Estimates for ideal, clean interfaces

Calculations on Pm-3m HoHg(110) on P63/mmc Er(0001) with ML-predicted r2SCAN+rVV10 yield a work of separation of 2.36 J/m².

Calculations on Cmcm NiB(010) on R-3m B13C2(01-15) with ML-predicted r2SCAN+rVV10 yield a work of separation of 2.64 J/m².